Machine-learning estimates for real and hypothetical materials (not simulated directly):

Rb9V3Se2SO9 in Cm, S on O's site | ML-r²SCAN with HSE06 band edges (remark: further charges may be stable) | transition level above valence band (+1/0): 0.44 eV
GaAs in F-43m, #216, germanium on the gallium site (Ge_Ga) | ML-DFT-HSE06 (remark: further charges may be stable) | transition level above valence band (+1/0): 1.36 eV
CrP4O12 in C2/c, #15, cadmium on the chromium site (Cd_Cr) | ML-DFT-HSE06 (remark: further charges may be stable) | transition level above valence band (+1/0): 0.14 eV
AgGaP2Se6 in P-31c, #163, oxygen on the selenium site (O_Se) | ML-r²SCAN+rVV10 with HSE06 band edges (remark: further charges may be stable) | transition level above valence band (+1/0): 0.15 eV
K14Cd2O9 in P-3, #147, lithium on the cadmium site (Li_Cd) | ML-DFT-HSE06 (remark: further charges may be stable) | transition level above valence band (+1/0): 0.45 eV
BaSrLa4O8 in Pnma, #62, oxygen vacancy (V_O) | ML-r²SCAN with HSE06 band edges (remark: further charges may be stable) | transition level above valence band (+1/0): 4.19 eV
CaYAlSiO6 in Pc, #7, interstitial silicon (Si_i) | ML-DD-RSH-CAM (remark: further charges may be stable) | transition level above valence band (+1/0): 6.06 eV
ScAl7N8 in P3m1, #156, nitrogen vacancy (V_N) | ML-r²SCAN with HSE06 band edges (remark: further charges may be stable) | transition level above valence band (+1/0): 3.88 eV
HgZnSe2 in Pna21, Al on Hg's site | ML-DFT-HSE06 (remark: further charges may be stable) | transition level above valence band (+1/0): 1.08 eV
La5O2NSe4 in C2/m, #12, oxygen vacancy (V_O) | ML-r²SCAN with HSE06 band edges (remark: further charges may be stable) | transition level above valence band (+1/0): 2.17 eV
GaVO4 in P2/c, #13, vanadium-on-gallium antisite | ML-r²SCAN with HSE06 band edges (remark: further charges may be stable) | transition level above valence band (+1/0): 2.29 eV
Ra3TlAlO6 in R-3c, Mn on Al's site | ML-DFT-HSE06 (remark: further charges may be stable) | transition level above valence band (+1/0): 1.33 eV
Hf2N2Se in P63/mmc, #194, nitrogen vacancy (V_N) | ML-DD-RSH-CAM (remark: further charges may be stable) | transition level above valence band (+1/0): 1.47 eV
K2W2O7 in P-1, #2, interstitial oxygen (O_i) | ML-r²SCAN with HSE06 band edges (remark: further charges may be stable) | transition level above valence band (+1/0): 1.41 eV
wurtzite-derived Zn3WN4, nitrogen vacancy (V_N) | ML-DFT-HSE06 (remark: further charges may be stable) | transition level above valence band (+1/0): 2.49 eV
In2SnO5 in C2/c, #15, indium vacancy (V_In) | ML-DFT-HSE06 (remark: further charges may be stable) | transition level above valence band (+1/0): 1.48 eV
Ca2ZrTiSi2O10 in P-1, #2, vanadium on the titanium site | ML-DFT-HSE06 (remark: further charges may be stable) | transition level above valence band (+1/0): 2.19 eV
SrNb2O4 in Pbcm, #57, chlorine on the oxygen site (Cl_O) | ML-DD-RSH-CAM (remark: further charges may be stable) | transition level above valence band (+1/0): 0.76 eV
CuAlO2 in P63/mmc, N on O's site | ML-DFT-HSE06 (remark: further charges may be stable) | transition level above valence band (+1/0): 0.01 eV
majindeite (Mg2Mo3O8), arsenic on the oxygen site (As_O) | ML-r²SCAN with HSE06 band edges (remark: further charges may be stable) | transition level above valence band (+1/0): 1.09 eV
C18H6S3 in P21, #4, chlorine on the carbon site (Cl_C) | ML-r²SCAN+rVV10 with HSE06 band edges (remark: further charges may be stable) | transition level above valence band (+1/0): 0.85 eV
SrCaSc2O5 in P4/mmm, #123, oxygen vacancy (V_O) | ML-DFT-HSE06 (remark: further charges may be stable) | transition level above valence band (+1/0): 3.88 eV
RhSnS in P21/c, Cl on S's site | ML-DFT-HSE06 (remark: further charges may be stable) | transition level above valence band (+1/0): 0.39 eV
LiBeP in P4/nmm, #129, cobalt on the lithium site (Co_Li) | ML-DFT-HSE06 (remark: further charges may be stable) | transition level above valence band (+1/0): 0.61 eV
SrLaMgTaO6 in Pc, Br on O's site | ML-r²SCAN with HSE06 band edges (remark: further charges may be stable) | transition level above valence band (+1/0): 4.91 eV
AlGd3N4 in P3m1, #156, nitrogen-on-aluminum antisite (N_Al) | ML-DFT-HSE06 (remark: further charges may be stable) | transition level above valence band (+1/0): 0.83 eV
FeSi4As4 in P1, O on As's site | ML-r²SCAN with HSE06 band edges (remark: further charges may be stable) | transition level above valence band (+1/0): 1.31 eV
CaY2S4 in Pnma, #62, terbium on the calcium site (Tb_Ca) | ML-DFT-HSE06 (remark: further charges may be stable; 4f levels left out) | transition level above valence band (+1/0): 2.52 eV
CsOH·3H2O in P21/c, #14, strontium on the cesium site (Sr_Cs) | ML-DFT-HSE06 (remark: further charges may be stable) | transition level above valence band (+1/0): 6.42 eV
HoOF in Pnma, #62, cerium on the holmium site (Ce_Ho) | ML-r²SCAN+rVV10 with HSE06 band edges (remark: further charges may be stable; 4f levels left out) | transition level above valence band (+1/0): 3.47 eV
NaTaO3 in R3c, O vacancy | ML-r²SCAN with HSE06 band edges (remark: further charges may be stable) | transition level above valence band (+1/0): 4.39 eV
Si in Cmcm, #63, substitutional arsenic atom (As_Si) | ML-r²SCAN with HSE06 band edges (remark: further charges may be stable) | transition level above valence band (+1/0): 1.00 eV